Approximate values from a learned model for known or invented materials:

When AgAuF4(100) (I4/mcm) on AlN(11-20) (P63mc) is calculated with ML-r2SCAN+rVV10 with HSE06 band edges, the valence offset (film less substrate) is 0.16 eV. We ran ML-r2SCAN+rVV10 with HSE06 band edges on Y2MoO6(100) (C2/c) on SrZrO3(100) (Pm-3m) and found that its valence offset (film less substrate) is 0.08 eV. When LaCuOSe(102) (P4/nmm) on Bi2OS2(001) (P4/nmm), coincidence cell 2 is calculated with ML-r2SCAN+rVV10 with HSE06 band edges, the valence offset (film less substrate) is 0.80 eV. When Bi2O2Se(112) (I4/mmm) on CdSe(11-20) (P63mc) is calculated with ML-r2SCAN+rVV10 with HSE06 band edges, the valence offset (film less substrate) is -0.03 eV. When InN(10-10) (P63mc) on OsP2(101) (Pnnm) is calculated with ML-r2SCAN+rVV10 with HSE06 band edges, the valence offset (film less substrate) is -0.93 eV. We ran ML-r2SCAN+rVV10 with HSE06 band edges on NdN(100) (Fm-3m) on KErTe2(10-14) (R-3m) (remark: 4f levels left out) and found that its valence offset (film less substrate) is -0.18 eV. When GaSe(0001) (P-6m2) on MgRh2O4(100) (Fd-3m) is calculated with ML-r2SCAN+rVV10 with HSE06 band edges, the valence offset (film less substrate) is 0.64 eV. We ran ML-r2SCAN+rVV10 with HSE06 band edges on P-3m1 Ge2Sb2Te5(0001) on P63/mmc MoTe2(0001), fit 2 and found that its valence offset (film less substrate) is 0.49 eV. When SnS2(0001) (P-3m1) on SrBi2Ta2O9(110) (Cmc21) is calculated with ML-r2SCAN+rVV10 with HSE06 band edges, the valence offset (film less substrate) is -0.22 eV. When Ca2ZnN2(001) (I4/mmm) on BiVO4(010) (C2/c) is calculated with ML-r2SCAN+rVV10 with HSE06 band edges, the valence offset (film less substrate) is 2.42 eV. We ran ML-r2SCAN+rVV10 with HSE06 band edges on BiF3(010) (Pnma) on MoSe2(0001) (P63/mmc) and found that its valence offset (film less substrate) is -3.82 eV. When Pnma LaInO3(001) on F-43m BAs(110) is calculated with ML-r2SCAN+rVV10 with HSE06 band edges, the valence offset (film less substrate) is -3.29 eV. When Tb2O2Te(102) (I4/mmm) on AlInAs2(001) (P-4m2) [zincblende (100)] is calculated with ML-r2SCAN+rVV10 with HSE06 band edges (remark: 4f levels left out), the valence offset (film less substrate) is -0.21 eV. When Fm-3m NaF(100) on Pnnm RuSb2(110) is calculated with ML-r2SCAN+rVV10 with HSE06 band edges, the valence offset (film less substrate) is -3.97 eV. When Cu2GeSe3(010) (Cc) on La2SiO5(100) (P21/c) is calculated with ML-r2SCAN+rVV10 with HSE06 band edges, the valence offset (film less substrate) is 2.90 eV. We ran ML-r2SCAN+rVV10 with HSE06 band edges on F-43m AlP(110) on Fd-3m MgSc2S4(100) and found that its valence offset (film less substrate) is 0.92 eV. When Pna21 MgSiN2(010) on Fm-3m HfO2(110) is calculated with ML-r2SCAN+rVV10 with HSE06 band edges, the valence offset (film less substrate) is 1.39 eV. When BaZrO3(110) (Pm-3m) on BaCu4S3(011) (Cmcm) is calculated with ML-r2SCAN+rVV10 with HSE06 band edges, the valence offset (film less substrate) is -2.77 eV. When I4/mmm CaO2(001) on Fd-3m C(110) is calculated with ML-r2SCAN+rVV10 with HSE06 band edges, the valence offset (film less substrate) is 0.78 eV. We ran ML-r2SCAN+rVV10 with HSE06 band edges on Tm2O3(110) (Ia-3) on Ba2PCl(10-14) (R-3m) (remark: 4f levels left out) and found that its valence offset (film less substrate) is -2.83 eV. When I41/amd TiO2(101) on Fm-3m Rb2TeCl6(111), fit 2 is calculated with ML-r2SCAN+rVV10 with HSE06 band edges, the valence offset (film less substrate) is -1.26 eV. When R-3 ZnSnF6(01-12) on F-43m AlP(110) is calculated with ML-r2SCAN+rVV10 with HSE06 band edges, the valence offset (film less substrate) is -4.60 eV. When Ama2 Sr2SnS4(010) on Pnma SrHfO3(010) is calculated with ML-r2SCAN+rVV10 with HSE06 band edges, the valence offset (film less substrate) is 1.21 eV. We ran ML-r2SCAN+rVV10 with HSE06 band edges on LiC(011) (Immm) on LaAlO3(01-12) (R-3c) and found that its valence offset (film less substrate) is -0.44 eV. When KErTe2(10-14) (R-3m) on LaGaO3(100) (Pnma) is calculated with ML-r2SCAN+rVV10 with HSE06 band edges (remark: 4f levels left out), the valence offset (film less substrate) is 3.45 eV. When BaZrO3(100) (Pm-3m) on AgI(100) (F-43m) is calculated with ML-r2SCAN+rVV10 with HSE06 band edges, the valence offset (film less substrate) is -1.44 eV. When GeTe(11-20) (R3m) on Ba3As14(010) (P21/c) is calculated with ML-r2SCAN+rVV10 with HSE06 band edges, the valence offset (film less substrate) is 1.06 eV. When BaS(100) (Fm-3m) on BaAu2P4(001) (Fddd) is calculated with ML-r2SCAN+rVV10 with HSE06 band edges, the valence offset (film less substrate) is -1.37 eV. When ThCl4(101) (I41/amd) on Si(110) (Fd-3m), coincidence cell 4 is calculated with ML-r2SCAN+rVV10 with HSE06 band edges, the valence offset (film less substrate) is -3.15 eV. We ran ML-r2SCAN+rVV10 with HSE06 band edges on Pmc21 AlGaN2(100) [wurtzite (11-20)] on I4/mmm SrO2(001) and found that its valence offset (film less substrate) is 1.03 eV. We ran ML-r2SCAN+rVV10 with HSE06 band edges on P-43m Cu3NbSe4(100) on P-43m Cu3NbSe4(110) and found that its valence offset (film less substrate) is -0.34 eV. When Ag3PS4(110) (Pmn21) on CsS(101) (Immm) is calculated with ML-r2SCAN+rVV10 with HSE06 band edges, the valence offset (film less substrate) is -0.33 eV.